These calculated values have been blurred a little, so none is exact

Compound	Symmetry	Case	Functional	Remark	Result
monoclinic InGaZnO₄ (indium gallium zinc oxide)	P2/m	nearest-neighbor Si_Ga–v_Ga pair, long-range-ordered alloy	approximate hybrid DFT (HSE06)	the host may rearrange around Si_Ga–v_Ga(+1); Si_Ga–v_Ga can rearrange into a lower defect	(2-/+) thermodynamic transition level above the valence band edge 1.63 eV
m-HfO₂	-	nearest-neighbor Ba_Hf–Lu_Hf pair	approximate hybrid DFT (HSE06)	the host may rearrange around Ba_Hf–Lu_Hf(0); the host may rearrange around Ba_Hf–Lu_Hf(-1)	(-/0) thermodynamic transition level above the valence band edge 1.2 eV
rutile TiO2	P42/mnm	Al on Ti's site next to Mg on Ti's site	approximate hybrid DFT (HSE06)	sensitive to the host's soft mode; the host may rearrange around Al_Ti–Mg_Ti(+1)	(0/+) thermodynamic transition level above the valence band edge 0.29 eV
HfZrO4	Pc	C on O's site next to Si on Hf's site, an ordered alloy	approximate hybrid DFT (HSE06)	-	(+/2+) thermodynamic transition level above the valence band edge 3.36 eV
m-ZrO₂	-	nearest-neighbor F_O–Mg_Zr pair	approximate hybrid DFT (HSE06)	the host may rearrange around F_O–Mg_Zr(+1)	(-/+) thermodynamic transition level above the valence band edge 1.27 eV
w-AlN	-	nearest-neighbor Ca_Al–Hᵢ pair	approximate hybrid DFT (HSE06)	-	(2-/0) thermodynamic transition level above the valence band edge 3.88 eV
h-BN	P6₃/mmc	nearest-neighbor B_N–N_B pair	approximate hybrid DFT (HSE06)	-	(0/+) thermodynamic transition level above the valence band edge -0.1 eV
β-Ga₂O₃	C2/m	nearest-neighbor Li_Ga–Hᵢ pair	approximate hybrid DFT (HSE06)	the host may rearrange around Li_Ga–H_i(+2)	(+/2+) thermodynamic transition level above the valence band edge 0.3 eV
rock salt MgO	-	nearest-neighbor F_O–Sc_Mg pair	approximate hybrid DFT (HSE06)	at or just beyond a band edge in HSE06	(-/0) thermodynamic transition level above the valence band edge 6.71 eV
theta-Al₂O₃	C2/m	nearest-neighbor Hf_Al–Hf_Al pair	approximate hybrid DFT (HSE06)	-	(+/2+) thermodynamic transition level above the valence band edge 4.46 eV
alpha-GaN	-	nearest-neighbor Be_Ga–Mg_Ga pair	approximate hybrid DFT (HSE06)	-	(2-/-) thermodynamic transition level above the valence band edge 1.27 eV
ZnTe	F-43m	Cl on Te's site next to a vacancy of Zn	approximate hybrid DFT (HSE06)	-	(-/0) thermodynamic transition level above the valence band edge -0.13 eV